Predictions of a model fitted to DFT for possibly hypothetical materials (not calculations)

Calculations on amorphous Hf64Co29Si7 oxide with ML-r2SCAN+rVV10 (remark: a learned potential made the glass) yield an energy of formation of -3.24 eV atom⁻¹.

With ML-r²SCAN, we obtain for the DyBaSn (1 2 0) surface (space group Pnma, orthorhombic) an electron work function of 2.68 eV.

Calculations on Ca₂Ti₅In₂Pt₂O₁₈ (space group P1̄, triclinic) with ML-r²SCAN yield an optical dielectric constant calculated with r2SCAN of 6.15.

Calculations on amorphous Zr₀.₆₂Si₀.₂₆Sr₀.₁₂O₁.₈₈ with ML-r2SCAN+rVV10 (remark: a learned potential made the glass) yield a mass density ρm of 4.52 g/cm^3.

With ML-r²SCAN, we obtain for LaMnRhSi₂ (space group I4̄m2, tetragonal) a predicted energy band gap of 0.00 eV.

Calculations on CsYAl₂Sb₂Te₂ (space group P3̄m1, trigonal) with ML-r2SCAN+rVV10 yield a me* of 0.36 mₑ.

Calculations on WOF₄ (space group R3m, rhombohedral) with ML-HSE yield an optical permittivity ε_opt of 2.33.

Calculations on kesterite Ag₂ZnGeSe₄ with ML-r²SCAN yield a hole mass of 0.70 mₑ.

Calculations on the a-Ba₀.₇Ge₀.₃O₁.₃/4H-SiC interface with ML-r2SCAN with hybrid band edges (remark: a learned potential made the glass; this method failed a lab check) yield an electron barrier height of 0.15 eV.

With ML-r²SCAN, we obtain for the a-SiO₂/a-HfO₂ heterostructure with a ternary oxide interlayer of 75 cation% Li and 25 cation% Ba (remark: a learned potential made the glass; this method failed a lab check; the HfO2 is largely crystalline) a Vt shift of -1.066 V.

Calculations on HfO(SeO₃) (space group Fmm2, orthorhombic) with ML-HSE06, on the structure from r2SCAN+rVV10 yield an electronic contribution to the relative permittivity at the HSE06 level of 3.71.

Calculations on amorphous Si₀.₆₂Al₀.₂₈Sr₀.₁O₁.₇₆ with an ML model of a learned potential yield a ρ_mass of 2.57 g/cm^3.